Estimated by a model fitted to DFT

| Compound | Symmetry | Case | Theory | Result |
|---|---|---|---|---|
| CaF2 | Fm-3m | Ba on Ca's site next to Ti on Ca's site | ML-estimated HSE06 hybrid DFT | binding energy for (Ba_{Ca}-Ti_{Ca})[0] from Ba_{Ca}[0] + Ti_{Ca}[0] (> 0 is attractive) 0.25 eV |
| wurtzite aluminium nitride | No. 186 | (Mn_{Al} + Fe_{Al}) complex | estimated HSE06 hybrid DFT | binding energy for (Fe_{Al}-Mn_{Al})[0] from Fe_{Al}[0] + Mn_{Al}[0] (> 0 is attractive) 0.23 eV |